Machine-learning estimates, not calculations

We ran ML-estimated r2SCAN+rVV10 on Sc5Ge3 (0001) on TaB2 (0001) and found that its work of interfacial separation is 3.59 J/m².
We ran ML-estimated r2SCAN+rVV10 on Rb2SnCl6 (111) on RbLuS2 (0001) and found that its work of interfacial separation is 0.23 J/m².
When Li (100) on Mo2C (010) is calculated with ML-estimated r2SCAN+rVV10, the work of interfacial separation is 2.66 J/m².
When CsH (100) on CuSbS2 (001) is calculated with ML-estimated r2SCAN+rVV10, the work of interfacial separation is 0.47 J/m².
When P-3m1 MgBr2(0001) on I41/a CaZnF4(101) is calculated with ML-estimated r2SCAN+rVV10, the work of interfacial separation is 0.22 J/m².
When YB12 (111) on TmTl (110) is calculated with ML-estimated r2SCAN+rVV10, the work of interfacial separation is 3.21 J/m².
We ran ML-estimated r2SCAN+rVV10 on Ti (10-10) on Fe (100) and found that its work of interfacial separation is 5.24 J/m².
We ran ML-estimated r2SCAN+rVV10 on B2O3 (01−11) covered by Sc (0001) (remark: this method failed a lab check: a work of adhesion's change between two substrates) and found that its work of separation (WoS) is 1.37 J/m².
When PdHg (110) on Cr3C2 (001) is calculated with ML-estimated r2SCAN+rVV10, the work of interfacial separation is 2.74 J/m².
We ran ML-estimated r2SCAN+rVV10 on polar orthorhombic hafnia-type ZrO2 (210) covered by Al (001) (remark: this method failed a lab check: a work of adhesion's change between two substrates) and found that its work of separation (WoS) is 1.24 J/m².
When YH2 (111) on V3Si (100) is calculated with ML-estimated r2SCAN+rVV10, the work of interfacial separation is 2.42 J/m².
We ran ML-estimated r2SCAN+rVV10 on Cu (110) on CaSO4 (100) (remark: this method failed a lab check: work of separation) and found that its work of interfacial separation is 0.56 J/m².
When I4/mcm Cr5B3(112) on Im-3m W(100) is calculated with ML-estimated r2SCAN+rVV10, the work of interfacial separation is 5.73 J/m².
When RhTe (10-10) on Sr2In2O5 (100) is calculated with ML-estimated r2SCAN+rVV10 (remark: this method failed a lab check: work of separation), the work of interfacial separation is 1.87 J/m².
We ran ML-estimated r2SCAN+rVV10 on Im-3m K(110) on Pnma Ru2Si(010) and found that its work of interfacial separation is 1.23 J/m².
When CoSi2 (110) on YCu5 (10-10) is calculated with ML-estimated r2SCAN+rVV10, the work of interfacial separation is 3.22 J/m².
When Cr3C2 (001) on LiAlSi (110) is calculated with ML-estimated r2SCAN+rVV10 (remark: this method failed a lab check: work of separation), the work of interfacial separation is 2.83 J/m².
We ran ML-estimated r2SCAN+rVV10 on I4/mcm Ta2B(101) on Cmmm Ta5B6(010) and found that its work of interfacial separation is 5.34 J/m².
We ran ML-estimated r2SCAN+rVV10 on Cr (110) on IrAs3 (110) (remark: this method failed a lab check: work of separation) and found that its work of interfacial separation is 3.03 J/m².
We ran ML-estimated r2SCAN+rVV10 on Pnma PbBr2(101) on Cmce P(010) and found that its work of interfacial separation is 0.23 J/m².
We ran ML-estimated r2SCAN+rVV10 on V3Sn (110) on Nb5Ge3 (110) and found that its work of interfacial separation is 5.16 J/m².
We ran ML-estimated r2SCAN+rVV10 on CoAl (110) on Co2MnGa (111) and found that its work of interfacial separation is 4.33 J/m².
When HfSiO4 (100) covered by Cu3Au (111) is calculated with ML-estimated r2SCAN+rVV10 (remark: this method failed a lab check: a work of adhesion's change between two substrates), the work of separation (WoS) is 0.77 J/m².
When TbZn (110) on AgSbF6 (110) is calculated with ML-estimated r2SCAN+rVV10 (remark: this method failed a lab check: work of separation), the work of interfacial separation is 4.06 J/m².